ML-DFT (r2SCAN) gives HfSc8Nb3Ni8 (Pmma) an interband imaginary permittivity ε″ at 0.5 eV of 86. ML-DFT (r2SCAN) predicts that Ta3Si (Pmma) has an interband imaginary permittivity ε″ at 0.5 eV of 72. ML-r²SCAN+rVV10 predicts that LiBi3Pd4Ba2 (P-4m2) has an interband imaginary permittivity ε″ at 0.5 eV of 54. ML-r²SCAN+rVV10 predicts that RhH3 (Cmcm) has an interband imaginary permittivity ε″ at 0.5 eV of 12. ML-DFT (r2SCAN) gives Ti8AsNi3 (P4/mmm) an interband imaginary permittivity ε″ at 0.5 eV of 67. ML-DFT (r2SCAN) gives Al4Ni4Ca3 (I-43m) an interband imaginary permittivity ε″ at 0.5 eV of 87. ML-DFT (r2SCAN) gives Rh3PtSn2Al2 (P4/mmm) an interband imaginary permittivity ε″ at 0.5 eV of 53. ML-DFT (r2SCAN) predicts that Pt3Ru5Pd2Ga4Al6 (P4mm) has an interband imaginary permittivity ε″ at 0.5 eV of 45. ML-DFT (r2SCAN) predicts that BaLiGe2 (Pnma) has an interband imaginary permittivity ε″ at 0.5 eV of 11. ML-DFT (r2SCAN) gives Pd12GaZn3Al2Zr2 (C2/m) an interband imaginary permittivity ε″ at 0.5 eV of 71. ML-DFT (r2SCAN) gives ZnAuSr2Ge2 (P-6m2) an interband imaginary permittivity ε″ at 0.5 eV of 11. ML-DFT (r2SCAN) predicts that SnAlSc2N (P4/mmm) has an interband imaginary permittivity ε″ at 0.5 eV of 45. ML-DFT (r2SCAN) gives VY2Sb6 (P3m1) an interband imaginary permittivity ε″ at 0.5 eV of 37. ML-DFT (r2SCAN) predicts that Zn4PtHo (Cmcm) has an interband imaginary permittivity ε″ at 0.5 eV of 109. ML-DFT (r2SCAN) gives Zn6AgTa2 (P6/mmm) an interband imaginary permittivity ε″ at 0.5 eV of 45. ML-DFT (r2SCAN) gives Pd6SrAs4 (P-6m2) an interband imaginary permittivity ε″ at 0.5 eV of 87. ML-DFT (r2SCAN) predicts that ordered Ba3Sr0.5Ca0.5Ge (Pm) has an interband imaginary permittivity ε″ at 0.5 eV of 24. ML-DFT (r2SCAN) predicts that FeThLuC4 (Ama2) has an interband imaginary permittivity ε″ at 0.5 eV of 17. ML-DFT (r2SCAN) gives Rh3Co6Zn3AlY16 (Cmc2_1) an interband imaginary permittivity ε″ at 0.5 eV of 69. ML-DFT (r2SCAN) predicts that Sn7Pt2Sr3 (Cmmm) has an interband imaginary permittivity ε″ at 0.5 eV of 71. ML-DFT (r2SCAN) predicts that GaAuSc (P6_3/mmc) has an interband imaginary permittivity ε″ at 0.5 eV of 25. ML-DFT (r2SCAN) predicts that Ru4Co3Ta (P-6m2) has an interband imaginary permittivity ε″ at 0.5 eV of 130. ML-DFT (r2SCAN) predicts that Cu2GaAgNb4 (Pm) has an interband imaginary permittivity ε″ at 0.5 eV of 80. ML-DFT (r2SCAN) gives Ga2ZnSr2 (C2/m) an interband imaginary permittivity ε″ at 0.5 eV of 46.